Surrogate-model predictions

strontium zirconate (100) [Pm-3m] on Cu2CdSiTe4(001) [I-42m] by ML-r2SCAN+rVV10 → work per unit area to separate the interface into two free surfaces 0.85 J/m²
cadmium telluride (110) [F-43m] on boron nitride (110) [F-43m] by ML-r2SCAN+rVV10 → work per unit area to separate the interface into two free surfaces 0.26 J/m²
P21/c TaON(100) on Immm Rb2PtS2(001) by ML-r2SCAN+rVV10 → work per unit area to separate the interface into two free surfaces 0.64 J/m²
YGe(010) [Cmcm] on boron nitride (0001) [P6_3/mmc] by ML-r2SCAN+rVV10 (remark: this method failed a lab check: work of separation) → work per unit area to separate the interface into two free surfaces 0.34 J/m²
LiPb(11-20) [R-3m] on LaMg(100) [Pm-3m] by ML-r2SCAN+rVV10 → work per unit area to separate the interface into two free surfaces 1.5 J/m²
Pm-3m FeRh(100) on Fm-3m Ba2MgWO6(100) by ML-r2SCAN+rVV10 (remark: this method failed a lab check: work of separation) → work per unit area to separate the interface into two free surfaces 3.7 J/m²
PtSn(10-11) [P6_3/mmc] on barium zinc oxysulfide (001) [Cmcm] by ML-r2SCAN+rVV10 (remark: this method failed a lab check: work of separation) → work per unit area to separate the interface into two free surfaces 1.09 J/m²
ZrW2(111) [Fd-3m] on CoSn(0001) [P6/mmm] by ML-r2SCAN+rVV10 → work per unit area to separate the interface into two free surfaces 5.13 J/m²
Nb5Ge3(110) [I4/mcm] on SrMg(110) [Pm-3m] by ML-r2SCAN+rVV10 → work per unit area to separate the interface into two free surfaces 2.02 J/m²
diyttrium carbide (0001) [R-3m] on boron subarsenide (0001) [R-3m] by ML-r2SCAN+rVV10 (remark: this method failed a lab check: work of separation) → work per unit area to separate the interface into two free surfaces 3.36 J/m²
titanium monosilicide (001) [Pnma] on arsenic(0001) [R-3m] by ML-r2SCAN+rVV10 → work per unit area to separate the interface into two free surfaces 1.44 J/m²
yttrium disilicide (10-11) [P6/mmm] on TaIr3(110) [Pm-3m] by ML-r2SCAN+rVV10 → work per unit area to separate the interface into two free surfaces 4.33 J/m²
CaGeN2(001) [I-42d] on SiGe(110) [F-43m] by ML-r2SCAN+rVV10 → work per unit area to separate the interface into two free surfaces 2.05 J/m²
silver indium selenide (101) [I-42d] on sodium fluoride (100) [Fm-3m] by ML-r2SCAN+rVV10 → work per unit area to separate the interface into two free surfaces 0.22 J/m²
aluminum(001) coating on zirconium monosilicide (111) by ML-r2SCAN+rVV10 (remark: this method has passed no lab check, and failed one on pairs that react) → reversible work per unit area to separate the interface into two free surfaces 2.44 J/m²
CuAl(001) [C2/m] on scandium trialuminide (110) [Pm-3m] by ML-r2SCAN+rVV10 → work per unit area to separate the interface into two free surfaces 3.18 J/m²
silica(001) [I-42d] on Ba2ZnSb2(010) [Ibam] by ML-r2SCAN+rVV10 → work per unit area to separate the interface into two free surfaces 1.98 J/m²
I4/m Hf5Te4(110) on Fm-3m Co2MnSi(110) by ML-r2SCAN+rVV10 → work per unit area to separate the interface into two free surfaces 1.98 J/m²
tantalum dioxide (100) [P4_2/mnm] on Ca3BiN(110) [Pm-3m] by ML-r2SCAN+rVV10 (remark: this method failed a lab check: work of separation) → work per unit area to separate the interface into two free surfaces 1.06 J/m²
cerium(111) coating on ruthenium dioxide (101) by ML-r2SCAN+rVV10 (remark: this method has passed no lab check, and failed one on pairs that react) → reversible work per unit area to separate the interface into two free surfaces 5.29 J/m²
Pm-3m NdHg(111) on P213 CoSi(111) by ML-r2SCAN+rVV10 → work per unit area to separate the interface into two free surfaces 3 J/m²
yttrium disilicide (11-20) [P6/mmm] on Ti3B4(001) [Immm] by ML-r2SCAN+rVV10 → work per unit area to separate the interface into two free surfaces 2.54 J/m²
calcium zirconate (001) [Pnma] on tricalcium tungstate (10-1) [P2_1/c] by ML-r2SCAN+rVV10 → work per unit area to separate the interface into two free surfaces 2.41 J/m²
ZrIr3(100) [Pm-3m] on magnesium aluminate (100) [Fd-3m] by ML-r2SCAN+rVV10 (remark: this method failed a lab check: work of separation) → work per unit area to separate the interface into two free surfaces 2.62 J/m²